Within ML-HSE06 + SOC, the Al₀.₇₅Ga₀.₂₅As₀.₁₈₇₅P₀.₅₆₂₅Sb₀.₂₅–InₓAl₁₋ₓP (x = 0.9375) heterointerface on Zn(001) (remark: this method failed a lab check) is found to have a valence band offset ΔEv (positive if lower in In₀.₉₃₇₅Al₀.₀₆₂₅P) of 0.17 eV.
the Sn–AlAs heterointerface on Si₀.₈₇₅Sn₀.₁₂₅(001) was studied in ML-HSE06 + SOC (remark: this method failed a lab check), where its valence band offset ΔEv (positive if lower in AlAs) equals 1.32 eV.
Within ML-HSE06 + SOC, the ZnS₁₋ₓTeₓ (x = 0.5)–AlAs heterointerface on In₀.₃₇₅Al₀.₆₂₅P(001) (remark: this method failed a lab check) is found to have a valence band offset ΔEv (positive if lower in AlAs) of 0.11 eV.
the AlAs₁₋ₓPₓ (x = 0.125)–Hg₀.₁₈₇₅Cd₀.₃₁₂₅Mg₀.₅S₀.₃₁₂₅Se₀.₆₈₇₅ heterointerface on InP(001) was studied in ML-HSE06 + SOC (remark: this method failed a lab check), where its valence band offset ΔEv (positive if lower in Hg₀.₁₈₇₅Cd₀.₃₁₂₅Mg₀.₅S₀.₃₁₂₅Se₀.₆₈₇₅) equals 0.87 eV.
Within ML-HSE06 + SOC, the AlAs₁₋ₓSbₓ (x = 0.9375)–InₓGa₁₋ₓAs (x = 0.75) heterointerface on In₀.₁₈₇₅Ga₀.₈₁₂₅As(001) (remark: this method failed a lab check) is found to have a valence band offset ΔEv (positive if lower in In₀.₇₅Ga₀.₂₅As) of 0.40 eV.
CdS0.75Te0.25/InAs0.625P0.375 on In0.625Al0.375As(001) was studied in ML-HSE06 + SOC (remark: this method failed a lab check), where its valence band offset ΔEv (positive if lower in InAs₀.₆₂₅P₀.₃₇₅) equals -0.52 eV.
the InₓGa₁₋ₓN (x = 0.125)–InₓGa₁₋ₓN (x = 0.0625) heterointerface on GaN(0001) was studied in ML-HSE06 + SOC (remark: this method failed a lab check), where its valence band offset ΔEv (positive if lower in In₀.₀₆₂₅Ga₀.₉₃₇₅N) equals 0.09 eV.
Within ML-HSE06 + SOC, the GaAs₁₋ₓSbₓ (x = 0.375)–In₀.₆₈₇₅Al₀.₂₅Ga₀.₀₆₂₅P₀.₃₇₅Sb₀.₆₂₅ heterointerface on InP(110) (remark: this method failed a lab check) is found to have a valence band offset ΔEv (positive if lower in In₀.₆₈₇₅Al₀.₂₅Ga₀.₀₆₂₅P₀.₃₇₅Sb₀.₆₂₅) of -0.18 eV.
the InₓGa₁₋ₓAs (x = 0.6875)–In₀.₅Ga₀.₅As₀.₈₇₅Sb₀.₁₂₅ heterointerface on InP(001) was studied in ML-HSE06 + SOC (remark: this method failed a lab check), where its valence band offset ΔEv (positive if lower in In₀.₅Ga₀.₅As₀.₈₇₅Sb₀.₁₂₅) equals -0.12 eV.
the In₀.₃₇₅Ga₀.₆₂₅As₀.₈₁₂₅Sb₀.₁₈₇₅–In₀.₄₃₇₅Al₀.₁₈₇₅Ga₀.₃₇₅As₀.₅Sb₀.₅ heterointerface on InP(001) was studied in ML-HSE06 + SOC (remark: this method failed a lab check), where its valence band offset ΔEv (positive if lower in In₀.₄₃₇₅Al₀.₁₈₇₅Ga₀.₃₇₅As₀.₅Sb₀.₅) equals -0.23 eV.
Within ML-HSE06 + SOC, the MgₓZn₁₋ₓO (x = 0.1875)–AlN heterointerface on GaN(101̄0) (remark: this method failed a lab check) is found to have a valence band offset ΔEv (positive if lower in AlN) of 0.52 eV.
Within ML-HSE06 + SOC, Al0.25Ga0.75As/GaP0.75Sb0.25 on AlAs0.6875P0.3125(001) (remark: this method failed a lab check) is found to have a valence band offset ΔEv (positive if lower in GaP₀.₇₅Sb₀.₂₅) of -0.19 eV.